ML-r²SCAN+rVV10 gives LaZn (110) on BAs (110) (remark: this method failed a lab check) a work of separation of 2.15 J/m².
ML-PBEsol gives CuNiO [P4/nmm] an estimated band gap of 0.00 eV.
ML-HSE06 predicts that a (001)-oriented surface of CaSi2La2O8 [Pnma] (from the bulk band edges) has an ionization energy of 6.92 eV.
ML-r²SCAN+U gives TlNb3VCl11 [Pnma] a hole mass of 10.1 m_e.
ML-r²SCAN with HSE06 band edges predicts that the Ga2AsSb (001)–ZrB2 interface (remark: this method failed a lab check) has an electron barrier of 0.13 eV.
ML-r²SCAN+rVV10 predicts that the dilute limit of Co doping in P [Cmce] has a heat of solution from its element of 0.98 eV.
ML-r²SCAN+rVV10 gives BeGaAlTe4 [I-4] (at T = 300 K) an isotopically pure lattice thermal conductivity of 8.8 W/(m K).
ML-r2SCAN predicts that a (102)-oriented surface of HgRhSiO4(OH) [Pnma] (from the bulk band edges) has an ionization energy of 6.13 eV.
ML-r²SCAN+rVV10 gives amorphous In80Co12Sn8 oxide (remark: a learned potential made the glass) a density of 6.76 g/cm³.
ML-HSE06 gives BaCaBi2O2F6 [R3m] an estimated band gap of 4.33 eV.
ML-r²SCAN with HSE06 band edges gives antisite Sn on the Ag sublattice in wurtzite-kesterite Ag2ZnSnS4 (at the defect's most favorable μ limit) (remark: further charges may be stable) a formation energy with Fermi level in mid gap of 1.08 eV.
ML-r2SCAN predicts that a (0001)-oriented surface of kappa-phase Hf9V4S has a surface energy of 1.95 J/m2.
ML-r²SCAN with HSE06 band edges predicts that YPt3 on GaN(000-1) (remark: this method failed a lab check) has an electron barrier of 1.21 eV.
ML-r2SCAN gives Ba2Ag2NiO2Se2 [I4/mmm] an estimated band gap of 0.44 eV.
ML-r2SCAN gives the YNi/amorphous HfO2 interface (remark: a learned potential made the glass) a unrelaxed work of separation of 3.22 J/m².
ML-r2SCAN predicts that RhSi3P2 [P1] has a static permittivity of 19.6.
ML-HSE06 gives the (10-11) surface of FeB7Se12 [R-3] (from the bulk band edges) an ionization energy of 6.09 eV.
ML-DD-RSH-CAM predicts that Sr-site Cu in SrBi2Nb2O9 [Cmc21] (remark: further charges may be stable) has a transition level above valence band (0/-1) of 3.09 eV.
ML-r2SCAN predicts that a neutral Nb vacancy in Ti2NbV4Ni8P6 [Pmmm] (Nb-rich growth conditions) has a defect formation energy of 2.33 eV.
ML-r²SCAN+rVV10 predicts that C4H12O3Si [P21/c] has a mean electron mass of 1.06 m_e.
ML-r²SCAN+rVV10 predicts that Rb2CaSn2S4 [C2/m] has a hole mass of 0.77 m_e.
ML-HSE06 predicts that Ag-site Sr in Ag3BO3 [R-3c] (remark: further charges may be stable) has a transition level above valence band (+1/0) of 2.08 eV.
ML-r²SCAN, quasi-harmonic to first order predicts that SrNiGe2 [R-3m] has a mean linear thermal expansion at 300 K by r2SCAN of 13.8 10⁻⁶/K.
ML-r2SCAN predicts that NaMg3Nd3Si6O20 [Ama2] has a mean electron mass of 0.52 m_e.